## LaIrPdSb$_{2}$ (P4/nmm, tetragonal)
ML-r2SCAN meta-GGA results
shear modulus: 36.5 GPa